Rough figures, taken from calculations and perturbed at random

- gallium monoarsenide, Zn_Ga-V_Ga pair: approximate DFT-HSE06 (remark: Zn_Ga–v_Ga can rearrange into a lower defect; v_Ga can rearrange into a lower defect) binding energy (positive if they attract) (Fermi level at the conduction band's bottom) -0.74 eV
- aluminium nitride, B_Al-O_N pair: approximate DFT-HSE06 binding energy (positive if they attract) (between neutral defects) 1.62 eV
- Si2N2O in Cmc21, C on N's site next to a vacancy of N: approximate DFT-HSE06 (remark: C_N–v_N can rearrange into a lower defect; at or just beyond a band edge in HSE06) transition level above valence band (-2/-3) 7.21 eV
- monoclinic hafnium(IV) oxide in P21/c, Mg_Hf-V_O pair: approximate DFT-HSE06 binding energy (positive if they attract) (Mg_Hf(-2) + v_O(+1) → Mg_Hf–v_O(-1)) 0.8 eV
- gallium mononitride, H_i-H_i pair: approximate DFT-HSE06 binding energy (positive if they attract) (H_i(-1) + H_i(+1) → H_i–H_i(0)) 1.93 eV
- molybdenite (moly disulfide) in P63/mmc, Nb_Mo-H_i pair: approximate DFT-HSE06 binding energy (positive if they attract) (Nb_Mo(-1) + H_i(+1) → Nb_Mo–H_i(0)) 0.84 eV
- SiO2 in P3221, As migration by the interstitial mechanism, α-quartz, charge +1, unpaired electrons: 2: approximate DFT-r2SCAN (remark: The lowest form's or the saddle's largest moves, in the smaller cell and then in HSE06, add up to over 0.8 Å, so HSE06's value is less sure) migration barrier (along [0 0 1]) 0.03 eV
- 3C-carborundum, B_Si: approximate DFT-HSE06 (remark: at or just beyond a band edge in HSE06) transition level above valence band (+1/0) -0.41 eV